Approximate values from a learned model for real and hypothetical materials (not calculations)

amorphous Ge0.18Si0.1Sb0.17Te0.45S0.1 by ML-r2SCAN+D3 (remark: a learned potential made the glass) → per-atom formation energy -0.03 eV per atom
amorphous Ge0.22As0.28S0.5 by ML-r2SCAN+D3 (remark: a learned potential made the glass) → per-atom formation energy -0.14 eV per atom